Estimates for ideal, clean interfaces

estimated r2SCAN+rVV10 gives a 3C-Ag (111)/rhombohedral CsICl$_{2}$ (01$\bar{1}$2) junction (remark: this method failed a lab check: work of separation) a work of separation of 0.4 J/m².